# A fitted model's guesses for materials that may not exist

ML-HSE run on Cu2HfNa2Se4 (#2) finished: estimated band gap = 1.17 eV
ML-r2SCAN with HSE06 band edges run on Bi2Te2O5(TeO3)2 (P21/c), Fe on Te's site, in the growth that favours it most (remark: further charges may be stable) finished: formation energy with Fermi level in mid gap = 1.65 eV
ML-r²SCAN run on BiCaMoNaO6 (#33) finished: shear modulus = 19.8 GPa
ML-r²SCAN run on Sr2Be2NbF12 (Cm) (remark: without LO-TO splitting) finished: highest zone-center phonon = 864 cm⁻¹